compound & space group & method & incompressibility [GPa] \\
\hline
Ba$_{6}$LaZn$_{6}$Ge$_{8}$ & C2/m & ML-DFT-r2SCAN & 48 \\
K3HSe2O8 & C2/c & ML-DFT-r2SCAN & 27 \\
Ac$_{4}$GaNi$_{7}$O$_{22}$ & I23 & ML-r2SCAN+U & 146 \\
ZnCr$_{5}$Ni$_{3}$Bi$_{4}$S$_{9}$ & I4/mmm & ML-r2SCAN+rVV10 & 75 \\
Cr$_{3}$Ni$_{6}$Sn$_{5}$ & Immm & ML-DFT-r2SCAN & 126 \\
CaAu$_{3}$O$_{2}$ & C2/m & ML-DFT-r2SCAN & 99 \\
Sr$_{3}$TeSe$_{2}$ & P-3m1 & ML-r2SCAN+rVV10 & 43 \\
Li2BaMg2SiTe2 & R-3m & ML-r2SCAN+rVV10 & 38 \\
Ba$_{3}$GaTe$_{4}$Br & I4/mcm & ML-DFT-PBEsol & 30 \\
CdGaSbSe & R3m & ML-r2SCAN+rVV10 & 54 \\
Ra2PoO4 & I4/mmm & ML-r2SCAN+rVV10 & 87 \\
ZnMnP$_{2}$O$_{7}$ & P2$_{1}$/c & ML-r2SCAN+U & 108 \\
Cs3NaMg2Br8 & Pnma & ML-DFT-r2SCAN & 12 \\
Cs$_{2}$PdF$_{6}$ & P4/mbm & ML-r2SCAN+rVV10 & 26 \\
Sc3ZrSb5 & P63/mcm & ML-DFT-r2SCAN & 74 \\
Hf$_{4}$Ti$_{4}$V$_{8}$ReW & Pmn2$_{1}$ & ML-DFT-r2SCAN & 133 \\
Mn$_{3}$In$_{2}$Hg$_{2}$Se$_{5}$ & P321 & ML-DFT-PBEsol & 28 \\
Sc$_{2}$GaS$_{4}$ & Fd-3m & ML-DFT-r2SCAN & 79 \\
LiMgZnBeScSe5 & Pm & ML-DFT-r2SCAN & 57 \\
LaCaCo2Sn4 & Amm2 & ML-DFT-r2SCAN & 67 \\
Sr$_{7}$Pu$_{14}$V$_{4}$Cu$_{7}$P$_{2}$N$_{29}$ & Pmmn & ML-DFT-r2SCAN & 137 \\
NaSr$_{2}$AlTe$_{4}$ & I-4 & ML-DFT-r2SCAN & 27 \\
LaPd$_{2}$Sb$_{2}$ & P4/nmm & ML-r2SCAN+rVV10 & 105 \\
RbBiP$_{2}$O$_{7}$ & P-1 & ML-DFT-r2SCAN & 34 \\
CaScPt$_{2}$Al & I-4m2 & ML-DFT-r2SCAN & 104 \\
CaNi3AgB & P6/mmm & ML-DFT-r2SCAN & 129 \\
Y4VCaZn2 & R-3m & ML-DFT-r2SCAN & 47 \\
La$_{23}$YIn$_{9}$Ni$_{28}$ & P2/m & ML-DFT-PBEsol & 70 \\
MnAu$_{3}$ & P4/mmm & ML-DFT-r2SCAN & 136 \\
CaTl$_{3}$Ge$_{2}$SeCl$_{7}$ & R3m & ML-r2SCAN+rVV10 & 24 \\
Ba$_{2}$InBi$_{4}$ & I4/mmm & ML-DFT-r2SCAN & 35 \\
Y5Tl4 & P21/c & ML-DFT-r2SCAN & 57 \\